Estimates, from a fitted model

Note that the room-temperature ML-estimated thermal conductivity κ of NdCeSb is 1.62 W m⁻¹ K⁻¹. Note that the room-temperature ML-estimated thermal conductivity κ of LiGdTl3F7 is 0.68 W m⁻¹ K⁻¹. Note that the room-temperature ML-estimated thermal conductivity κ of InB3Sb4 is 49.2 W m⁻¹ K⁻¹. Note that the room-temperature ML-estimated thermal conductivity κ of Cu0.55Ag0.4In0.61Na0.39Te2 is 0.82 W m⁻¹ K⁻¹. Note that the room-temperature ML-estimated thermal conductivity κ of Cd0.52Sn0.48S is 2.28 W m⁻¹ K⁻¹. Note that the room-temperature ML-estimated thermal conductivity κ of LiBi0.45Gd0.55F4 is 0.70 W m⁻¹ K⁻¹. Note that the room-temperature ML-estimated thermal conductivity κ of Mg2.92Cd0.08GaP3 is 2.55 W m⁻¹ K⁻¹. Note that the room-temperature ML-estimated thermal conductivity κ of Cd0.02Zn0.98Te is 9.0 W m⁻¹ K⁻¹. Note that the room-temperature ML-estimated thermal conductivity κ of CuIn2 is 59 W m⁻¹ K⁻¹. Note that the room-temperature ML-estimated thermal conductivity κ of Er2K3Si2BO10 is 2.22 W m⁻¹ K⁻¹. Note that the room-temperature ML-estimated thermal conductivity κ of FeLi2NdF8 is 1.60 W m⁻¹ K⁻¹. Note that the room-temperature ML-estimated thermal conductivity κ of Al0.98Ir0.02 is 91 W m⁻¹ K⁻¹. Note that the room-temperature ML-estimated thermal conductivity κ of Tl2TeSe3 is 1.13 W m⁻¹ K⁻¹. Note that the room-temperature ML-estimated thermal conductivity κ of Ga4Sb3P is 4.57 W m⁻¹ K⁻¹. Note that the room-temperature ML-estimated thermal conductivity κ of DyTlSe2 is 1.52 W m⁻¹ K⁻¹.